Neural-network predictions for known or invented materials.

AsMgMnO7Sb (10-1) surface (P2/m), from the bulk band edges | ML-HSE06 | ionization potential: 6.93 eV
N2O9S2 (10-1) surface (C2/c), from the bulk band edges | ML-r²SCAN+rVV10 | ionization potential: 8.44 eV